Estimates for ideal, clean interfaces

Q: What does surrogate r2SCAN+rVV10 give for Sr2Nb5O9(001) (P4/mmm) on top of Pt6Si5(001) (P21/m)?
A: The W_sep is 1.7 J/m2.

Task: estimate the surrogate r2SCAN+rVV10 result for V3Si(100) (Pm-3n) on top of WTe2(001) (Pmn21).
Answer: W_sep 1.4 J/m2